Machine-learning estimates, not calculations

Compound & Functional & Remark & Work of separation [J/m²] \\
\hline
W(111) (Im3̄m) on top of RbLaS₂(0001) (R3̄m) & ML-r²SCAN+rVV10 & this method failed a lab check: work of separation & 0.31 \\
I4/mcm Ta5Si3(110) on Pm-3m TlBr(110) & ML-r²SCAN+rVV10 & this method failed a lab check: work of separation & 1.45 \\